These calculated values have been blurred a little, so none is exact

3C-SiC, C vacancy defect neighboring N replacing C; approximate HSE06; triple donor level (3+/2+) above Ev 1.02 eV